trigonal YCaCsCl₆ (P312) by ML-r2SCAN+U+rVV10 shifted to the HSE06 gap => RI at 589 nm (polarization ⊥ c) 1.62
SrTi3Ni4Ag8Pt8 (C2/m) by ML-r²SCAN => μ_0M_s 0.031 T